Estimates for ideal, clean interfaces

monoclinic Ag₂ZnSiS₄(010) with a tetragonal Ca₄P₂O(110) overlayer by ML-estimated r2SCAN+rVV10 => work of separation W_sep 0.82 J/m²
cubic K(110) with a hexagonal Mo₂GaC(0001) overlayer by ML-estimated r2SCAN+rVV10 => work of separation W_sep 1.11 J/m²
cubic KZnF₃(110) with an orthorhombic ZrPtGe(100) overlayer by ML-estimated r2SCAN+rVV10 (remark: this method failed a lab check: work of separation) => work of separation W_sep 2.13 J/m²
tetragonal PdHg(110) with a hexagonal PtSn(101̄0) overlayer by ML-estimated r2SCAN+rVV10 => work of separation W_sep 1.72 J/m²